These calculated values have been blurred a little, so none is exact

Compound; Symmetry; Case; Theory; Remark; Result
2H-WSe2; -; P on the Se site beside Nb on the W site; approximate HSE06; -; binding energy (positive if they attract) (Fermi level at the conduction band's bottom) -0.68 eV
alpha-Al2O3; R-3c; complex of chlorine in place of one oxygen atom and a missing aluminum atom; approximate HSE06; "Cl_O–v_Al can rearrange into a lower defect; v_Al can rearrange into a lower defect"; complex binding energy, Cl_O(+1) + v_Al(-2) → Cl_O–v_Al(-1) 3.14 eV